These calculated values have been blurred a little, so none is exact

Formula & Space group & Case & Theory & Remark & Result \\
\hline
monoclinic ZrO2 & - & C in place of one O atom paired with Cl in place of one O atom & approximate HSE06 & a level of C_O–Cl_O may be missing & binding energy (positive if they attract) (Fermi level at mid-gap) 0.05 eV \\
α-Al2O3 & - & interstitial O atom with the C-on-Al substitution as its nearest neighbour & approximate HSE06 & - & fixed-charge binding energy (q = +2) 1.44 eV \\
4H-SiC & P63mc & Ge substituting for Si adjacent to the O interstitial & approximate HSE06 & - & fixed-charge binding energy (q = -2) -0.14 eV \\
bixbyite In2O3 & - & Mo on In's site next to Zn on In's site & approximate HSE06 & - & complex binding energy with E_F at the conduction band's bottom 0.72 eV \\
diamond cubic Si & - & In_Si-Pt_Si complex & approximate HSE06 & - & energy lowering upon pairing, In_Si(0) + Pt_Si(+1) → In_Si–Pt_Si(+1) 1.64 eV \\
zinc-blende ZnTe & - & Cl on Te's site next to a vacancy of Te & approximate HSE06 & v_Te can rearrange into a lower defect & binding energy (positive if they attract) (Fermi level at the valence band's top) -0.65 eV \\
zircon, ZrSiO4 & - & N_O substitution beside lanthanum in place of one zirconium atom & approximate HSE06 & - & neutral binding energy 1.14 eV \\
HfO2 & Pca21 & F_O substitution paired with Sc replacing a Hf atom & approximate HSE06 & - & complex binding energy, F_O(-1) + Sc_Hf(-1) → F_O–Sc_Hf(-2) 0.27 eV \\
wurtzite GaN & - & tin on the gallium site paired with interstitial hydrogen & approximate HSE06 & - & defect-pair binding energy for Sn_Ga(+1) + H_i(+1) → Sn_Ga–H_i(+2) -0.82 eV \\
β-Si3N4 & - & C_Si-Hf_Si complex & approximate HSE06 & - & charge-neutral pair binding energy 0.53 eV \\
Hf0.5Zr0.5O2 in hafnia's polar orthorhombic form, with Hf and Zr in alternate (001) planes & - & gallium in place of one hafnium atom paired with yttrium at a zirconium site & approximate HSE06 & - & binding energy associated with Ga_Hf(0) + Y_Zr(0) → Ga_Hf–Y_Zr(0) 1.56 eV \\
wurtzite AlN & P63mc & Mg_Al substitutional defect and Be occupying one Al site side by side & approximate HSE06 & - & fixed-charge binding energy for Be_Al(0) + Mg_Al(0) + h⁺ → Be_Al–Mg_Al(+1) 0.87 eV \\
cubic CdTe & - & first-neighbour pair formed by the Ga_Cd substitutional defect and one As atom in place of a host Te atom & approximate HSE06 & - & binding energy (positive if they attract) (between neutral defects) 2.4 eV \\
bixbyite Y2O3 & - & complex of a hafnium atom occupying an yttrium site and the oxygen vacancy & approximate HSE06 & - & neutral binding energy -0.2 eV \\
alpha-quartz SiO2 & P3221 & Ga on Si's site next to Zr on Si's site & approximate HSE06 & - & binding energy (positive if they attract) (Fermi level at mid-gap) -0.19 eV \\
quartz-type GeO2 & - & Ge vacancy beside F on the O site & approximate HSE06 & F_O–v_Ge can rearrange into a lower defect; v_Ge can rearrange into a lower defect & binding energy of the neutral pair 4.74 eV \\